Surrogate-model predictions

YZn(110) on a LiAlGe(110) substrate by ML-estimated r2SCAN+rVV10 (remark: this method failed a lab check: work of separation) -> work of separation 1.9 J/m^2
Co2MnSi(111) on a LaRh2(111) substrate by ML-estimated r2SCAN+rVV10 -> work of separation 3.2 J/m^2
Xe(111) on a K2Te(111) substrate by ML-estimated r2SCAN+rVV10 -> work of separation 0.1 J/m^2
MoB2(10-14) on a RhTe(10-10) substrate by ML-estimated r2SCAN+rVV10 -> work of separation 1.7 J/m^2
HoAs(100) on a Si(100) substrate by ML-estimated r2SCAN+rVV10 (remark: this method failed a lab check: work of separation) -> work of separation 1.4 J/m^2
Cu(111) on a Hf5Te4(110) substrate by ML-estimated r2SCAN+rVV10 -> work of separation 1.7 J/m^2
V3Ge(111) on a Ca3GeO(011) substrate by ML-estimated r2SCAN+rVV10 (remark: this method failed a lab check: work of separation) -> work of separation 2.7 J/m^2
Ge2As2Te5(0001) on a Cs2SnCl6(111) substrate by ML-estimated r2SCAN+rVV10 -> work of separation 0.2 J/m^2
Na3OCl(110) on a ScAuSn(100) substrate by ML-estimated r2SCAN+rVV10 -> work of separation 0.8 J/m^2
TiAl3(101) on a Fe2O3(01-12) substrate by ML-estimated r2SCAN+rVV10 (remark: this method failed a lab check: work of separation) -> work of separation 3 J/m^2
P6422 TaSi2(10-11) on I4/mmm WSi2(110) by ML-estimated r2SCAN+rVV10 -> work of separation 3.5 J/m^2
Fd-3m C(100) on F-43m AlAs(100) by ML-estimated r2SCAN+rVV10 -> work of separation 2.8 J/m^2